Wherever a method is named below, the value is a machine-learned estimate of what it would give, not a calculation or measurement. Some random noise has been added.

For reference, the ML-estimated DFT-HSE06 binding energy Eb (isolated defects minus complex) for neutral pair from neutral constituents for the (Hf_Ge–Au_Ge) defect complex in zincblende Si0.5Ge0.5 (ordered alloy) is 0.3 eV.
In ML-estimated DFT-HSE06, the binding energy (positive if they attract) (between neutral defects) associated with the vacancy-Mn pair (V$_{N}$–Mn$_{N}$) in sinoite (N$_2$OSi$_2$) is 2.0 eV.
System: a F–Cu defect pair (F_i–Cu_Si) in 4H-silicon carbide; functional: ML-estimated DFT-HSE06; binding energy (positive if they attract) (between neutral defects): 1.84 eV.
The short answer is that the ML-estimated DFT-HSE06 E_bind (neutral pair from neutral constituents, positive = bound) for a pair made of substitutional As on the Ge site and Au in an interstitial position in zinc-blende SiGe (ordered alloy) is about 0.4 eV.
ML-estimated DFT-r2SCAN predicts the relaxed separation work for the Ni(001)/corundum-structured Al2O3(11-20) boundary decorated with F at a coverage of 0.25 ML (remark: not checked against measurements) to be about 1.64 J m-2.
Next is a layer of Pb(001) on a substrate of LiNbO3(11-20) with H at an areal density of 8.6 nm^-2 sandwiched between them (remark: this method failed a lab check: a work of adhesion's change between two substrates), where ML-estimated r²SCAN+rVV10 puts the work of separation (relaxed separated slabs minus the joined interface, per unit area, with the impurity on its preferred side) at about 0.4 J m-2.
What does ML-estimated DFT-r2SCAN give for the solute segregation energy (energy with the dopant at its preferred interface site less that with it in the semiconductor) of an interface between BaGe and Si(111) containing one In atom in place of a host Si atom (remark: an idealized interface)? -1.0 eV.
In the case of a Bi_S-Si_S pair in zinc-blende SZn (F-43m), the Eb (neutral defects, > 0 is attractive) from ML-estimated DFT-HSE06 is about 1.9 eV.
The segregation energy (negative when the best interface site is more stable than a site inside the semiconductor) that ML-estimated DFT-r2SCAN assigns to a single H interstitial at the buried interface of Os (hcp)-covered Si(001) (remark: an idealized interface) is -1.8 eV.
Next is the Li interstitial in the interfacial region of Al/Ge(111) (remark: an idealized interface), where ML-estimated DFT-r2SCAN puts the segregation energy (minimum dopant energy over interface sites minus its energy within the semiconductor) at -0.6 eV.
For Au(001)/PtCoO2(01-12) with 2.3 atoms of H per square nanometre between film and substrate (remark: this method has passed no lab check, and failed one on pairs that react), the relaxed adhesion energy (work per area to split the interface, minimized over which surface keeps the impurity) at the ML-estimated r²SCAN+rVV10 level of theory is 1.77 J m-2.
For the Mn–Mo complex (Mn(i)–Mo(B)) in h-BN, ML-estimated DFT-HSE06 gives the binding energy Eb for neutral defects (energy cost of separating the pair) as 1.27 eV.
If ML-estimated DFT-HSE06 is used for Ti on Mo's site next to interstitial Na in 2H-MoS2 (P63/mmc), the resulting binding energy (neutral pair from neutral constituents, energy released on pairing) is 1.5 eV.
With exchange and correlation described by ML-estimated r²SCAN+rVV10, the interfacial work of separation for Au(111) on MoN-terminated MoN(11-20) with 9.9 O atoms per square nanometre trapped beneath the film (remark: this method has passed no lab check, and failed one on pairs that react) is about 0.4 J m-2.
Result for one Be atom in place of a host Si atom at the plane of contact between TaPt2 and Si(001) (remark: an idealized interface), ML-estimated DFT-r2SCAN level, segregation energy (final minus initial energy as the dopant leaves the semiconductor interior for the best interface site): about -2.0 eV.
Within ML-estimated DFT-r2SCAN, the solute segregation energy (energy with the dopant at its preferred interface site less that with it in the semiconductor) for an interstitial Ta atom sitting between the TaGe2 film and the Si(110) surface (remark: an idealized interface) comes to -2.8 eV.
